To the reader: each result here is what a machine-learned model estimates the named functional would give, not a calculation or measurement. Some random noise has been added.

In the ML-predicted r2SCAN description of an interstitial Hf atom located at the Si(001)/BaSi boundary (remark: an idealized interface), the segregation energy per dopant atom is -1.7 eV.
We consider the 1NN complex of one Al atom in an interstitial position with the Ni interstitial in SiGe, ordered as zinc blende (the real alloy is random), for which the ML-predicted HSE06 neutral-pair binding energy (positive when the pair is more stable than its separate neutral parts) is about 0.7 eV.
This section concerns the Au-on-Ge substitution in the first coordination shell of the S_i defect in Ge, whose pair binding energy (energy of the isolated neutral defects minus that of the neutral pair) in ML-predicted HSE06 is 1.0 eV.
We consider substitutional Bi on the Si site in the interfacial region of Cr3Si/Si(110) (remark: an idealized interface), for which the ML-predicted r2SCAN bulk-to-interface transfer energy (dopant energy at the best interface site minus that in the semiconductor) is -1.3 eV.
The ML-predicted r2SCAN value of the dopant segregation energy (positive if the dopant prefers the semiconductor interior to every interface site) for one Na atom in an interstitial position at the interface of Si(111) with an overlayer of Mo3P (remark: an idealized interface) is -0.59 eV.
The ML-predicted HSE06 data give the pair binding energy (neutral charge states, negative if unbound) for a single Ti atom replacing Al next to one Cr atom in an interstitial position in θ-Al2O3 as 1.39 eV.
